Surrogate-model predictions

I4/mmm Sr4P2O(101) on P42/mnm CoF2(100) / surrogate r2SCAN+rVV10 / interface separation energy: 1.26 J m-2
hexagonal Ru (10-11)/trigonal La2O2Se (0001) interface / surrogate r2SCAN+rVV10 (remark: this method failed a lab check: work of separation) / interface separation energy: 1.46 J m-2
cubic YMg (110)/monoclinic Pt3Si (110) interface / surrogate r2SCAN+rVV10 / interface separation energy: 3.78 J m-2
Pt3Sn(111) on NbN(001) (rock salt structure) / surrogate r2SCAN+rVV10 (remark: this method has passed no lab check, and failed one on pairs that react) / work of interfacial separation per unit area: 2.41 J m-2